Machine-learning estimates, not calculations

[surrogate r²SCAN+rVV10] I-42m Cu2ZnGeSe4(001) on P4/nmm TmOI(001): work of separation = 0.4 J/m²
[surrogate r²SCAN+rVV10] Ni (111) bonded to IrSi (011) (remark: this method has passed no lab check, and failed one on pairs that react): work of separation = 3.8 J/m²
[surrogate r²SCAN+rVV10] SrHg (100) covered by NbSi2 (10-10): work of separation = 2.4 J/m²
[surrogate r²SCAN+rVV10] Ta2N (10-10) covered by CuTe (001): work of separation = 1.7 J/m²
[surrogate r²SCAN+rVV10] Rb2S (111) covered by Rb2Te (111): work of separation = 0.2 J/m²
[surrogate r²SCAN+rVV10] AgMg (110) bonded to La2SiO5 (100) (remark: this method failed a lab check: a work of adhesion's change between two substrates): work of separation = 1 J/m²
[surrogate r²SCAN+rVV10] LaCuO2 (01-12) covered by tetragonal PbTiO3 (100): work of separation = 1.6 J/m²
[surrogate r²SCAN+rVV10] Fm-3m K2PtCl6(100) on Fm-3m SrSe(100): work of separation = 0.2 J/m²
[surrogate r²SCAN+rVV10] Y2Ge2O7 (001) covered by Na2HgO2 (001): work of separation = 0.9 J/m²
[surrogate r²SCAN+rVV10] CuInSe2 (110) covered by AgInS2 (110): work of separation = 1.1 J/m²
[surrogate r²SCAN+rVV10] Zr (0001) bonded to CoO-ended PtCoO2 (01−11) (remark: this method has passed no lab check, and failed one on pairs that react): work of separation = 5 J/m²
[surrogate r²SCAN+rVV10] R-3m PdCoO2(01-12) on I4/mmm Sr2ZnN2(110) (remark: this method failed a lab check: work of separation): work of separation = 1.4 J/m²
[surrogate r²SCAN+rVV10] AlAs (100) covered by CrB4 (100) (remark: this method failed a lab check: work of separation): work of separation = 3.5 J/m²
[surrogate r²SCAN+rVV10] Fe (111) covered by Cu3Ge (001): work of separation = 3.3 J/m²
[surrogate r²SCAN+rVV10] P63/mmc Tm(0001) on Fm-3m SrO(100) (remark: this method failed a lab check: work of separation): work of separation = 1.3 J/m²
[surrogate r²SCAN+rVV10] CaGe2O5 (010) covered by Zn (0001) (remark: this method failed a lab check: work of separation): work of separation = 0.5 J/m²